Estimates for ideal, clean interfaces

- film of Fm-3m rhodium (100) on P63/mmc hafnium (10-11): estimated r²SCAN+rVV10 work of separation 6.03 J/m²
- Fm-3m Li2O(111) on P-3m1 CaMg2As2(0001): estimated r²SCAN+rVV10 work of separation 0.6 J/m²
- film of Pm-3m NdCd (110) on Fm-3m LaMg3 (100): estimated r²SCAN+rVV10 work of separation 1.7 J/m²
- Pm-3m BaNbO3(110) on Fm-3m CrN(100): estimated r²SCAN+rVV10 (remark: this method failed a lab check: work of separation) work of separation 1.35 J/m²
- film of Pm-3m ThRh3 (111) on Cmcm V2B3 (010): estimated r²SCAN+rVV10 work of separation 4.33 J/m²
- film of Pm-3m YbIn (111) on Im-3m tungsten (110): estimated r²SCAN+rVV10 work of separation 3.01 J/m²
- film of Pm-3n tungsten (110) on P63/mmc BaAgP (10-12): estimated r²SCAN+rVV10 (remark: this method failed a lab check: work of separation) work of separation 2.4 J/m²
- film of Pa-3 copper disulfide (100) on Pa-3 ruthenium disulfide (100): estimated r²SCAN+rVV10 (remark: this method failed a lab check: work of separation) work of separation 1.27 J/m²
- Pm-3m Ti3AlC(111) on Cmcm CaTi2O4(010): estimated r²SCAN+rVV10 work of separation 3.29 J/m²
- film of P63/mmc hafnium (0001) on Fd-3m LaRh2 (100): estimated r²SCAN+rVV10 work of separation 4.12 J/m²
- Fm-3m Al(110) on Fm-3m KI(110): estimated r²SCAN+rVV10 (remark: this method failed a lab check: work of separation) work of separation 0.32 J/m²
- Im-3m W(100) on P-3m1 MgBr2(0001): estimated r²SCAN+rVV10 (remark: this method failed a lab check: work of separation) work of separation 0.61 J/m²